These calculated values have been blurred a little, so none is exact.

As for a Σ = 11 (113) CSL boundary in copper modeled in a 2-fold cell with one O atom in void 1 and another in void 2, the GB segregation energy E<sub>seg</sub> per defect with approximate r²SCAN (Ansatz, on a learned potential's structure, coarse mesh) comes out at about -0.7 eV.
The short answer is that the approximate r2SCAN meta-GGA energy at the top of the highest solute-atom jump for diffusion of the In<sub>Ti</sub>-V<sub>Ti</sub> complex in rock-salt titanium nitride is about 1.58 eV.
Our approximate HSE06 + spin-orbit coupling estimate of the valence band offset ΔE<sub>v</sub> (positive if lower in CdS) for the Zn<sub>x</sub>Mg<sub>1−x</sub>S (x = 0.6875)/CdS interface on GaAs(001) is -0.14 eV.
Within approximate HSE06 hybrid DFT, the (0/+) level's depth below the conduction band minimum for Zr-site Mg in monoclinic zirconia (remark: the host may rearrange around Mg_Zr(+1)) comes to about 4.62 eV.
The approximate HSE06 hybrid DFT result for the three-dimensional migration energy of Ca<sub>i</sub> migration in rhombohedral lithium tantalate (charge state +2) (remark: In r2SCAN the search met a form with two or more host atoms on other elements' sites, 3.2 eV under the path's top) is 4.7 eV.
Our approximate r2SCAN meta-GGA estimate of the substitutional impurity energy in the first atomic plane of silicon, referenced to the principal interfacial site for S replacing Ge or Si at the interface between Si<sub>0.5</sub>Ge<sub>0.5</sub> and the Si(110) substrate (1.19 × 10¹⁴ atoms per square centimeter) (remark: the alloy is an ordered stand-in) is 0.1 eV.
In this work, the energy barrier for migration within the (0 0 1) plane for Hf migration by the interstitial mechanism in BeO (P63mc, wurtzite, charge +2) at the approximate HSE06 hybrid DFT level is 2.25 eV.
